A fitted model's guesses for materials that may not exist (not first-principles results):

ML-DFT (r2SCAN) run on BaCeW2N6 (space group Amm2) finished: estimated bandgap energy = 0.50 eV
ML-r²SCAN+rVV10 run on C16H15N3O2S(001) surface (space group P-1) finished: valence band maximum below the vacuum level = 5.22 eV